Estimated by a model fitted to DFT

## α-alumina (space group R-3c, no. 167), Cu_i–V_O center
ML-predicted HSE06 results
remark: shallow levels aren't counted
transition level below conduction band (0/-1): 1.16 eV

## α-quartz silica, diffusion of O-site Br via O vacancies, charge state +3
ML-estimated r2SCAN results
migration barrier: 3.65 eV

## beta-gallium oxide (space group C2/m, no. 12), Fe_i–Hf_Ga center
estimated HSE06 results
binding energy (positive if they attract) (between neutral defects): 0.1 eV

## rhombohedral lanthanum aluminate (space group R-3c, no. 167), W_La–Mo_Al center
estimated HSE06 results
remark: shallow levels aren't counted
transition level above valence band (+3/+2): 2.84 eV

## 3C-silicon carbide (space group F-43m, no. 216), V_C–Sb_Si center
estimated HSE06 results
remark: shallow levels aren't counted
transition level above valence band (+3/+2): 0.78 eV

## diamond-cubic Ge (space group Fd-3m), Sn on Ge's site next to interstitial Ge
ML-HSE06 results
binding energy (positive if they attract) (between neutral defects): 0.07 eV

## monoclinic zirconia, Nb_Zr–Li_Zr center
ML-predicted HSE06 results
binding energy (positive if they attract) (Li_Zr(+1) + Nb_Zr(+1) → Li_Zr–Nb_Zr(+2)): 0.06 eV

## bixbyite indium oxide, Mo diffusing interstitially, charge state +3
surrogate r2SCAN results
migration barrier: 1.74 eV

## wurtzite gallium nitride (space group P63mc, no. 186), K_i–Mn_Ga center
surrogate HSE06 results
remark: shallow levels aren't counted
transition level above valence band (+2/+1): 0.41 eV

## monoclinic hafnium oxide (space group P21/c, no. 14), La_Hf–Cu_Hf center
ML-predicted HSE06 results
remark: shallow levels aren't counted
transition level above valence band (-1/-2): 1.51 eV

## A-lanthanum oxide, Mn_i–K_i center
ML-estimated HSE06 results
remark: shallow levels aren't counted
transition level above valence band (0/-2): 5.23 eV

## zinc-blende gallium phosphide (space group F-43m, no. 216), Ta_Ga–N_P center
ML-predicted HSE06 results
binding energy (positive if they attract) (N_P(0) + Ta_Ga(0) → N_P–Ta_Ga(0)): 0.51 eV